Formula	Space group	Method	Remark	Result
cubic C (110)/Al<sub>2</sub>TiO<sub>5</sub> (010) interface	-	ML-r2SCAN+rVV10 with HSE06 band edges	-	ΔE<sub>v</sub> (C relative to Al<sub>2</sub>TiO<sub>5</sub>) 2.16 eV
rhombohedral SrBi<sub>2</sub>Se<sub>4</sub>	R-3m, #166	ML-r2SCAN+rVV10	-	average electron effective mass 0.227 m0
monoclinic Nb<sub>2</sub>MoCSn<sub>2</sub>	P2/m, #10	ML-r2SCAN	-	K<sub>0</sub> 136 GPa
monoclinic B<sub>10</sub>H<sub>22</sub>Ge<sub>4</sub>O<sub>8</sub>	Pm, #6	ML-r2SCAN+rVV10	-	average electron effective mass 1.68 m0
PdRuF6	Fm-3m	ML-r2SCAN	-	estimated bandgap energy 0.45 eV
rhombohedral Zn<sub>2</sub>Ti<sub>3</sub>O<sub>8</sub>	R32, #155	ML-r2SCAN	without LO-TO splitting	maximum zone-center phonon frequency (no LO-TO splitting) 732 cm^-1
Pt-doped Rh at 900 K	-	ML-r2SCAN	-	grain boundary segregation free energy -0.21 eV
trigonal Sc<sub>12</sub>Co<sub>6</sub>Zn	P3m1, #156	ML-r2SCAN	-	electrical resistivity at 300 K 180 micro-ohm cm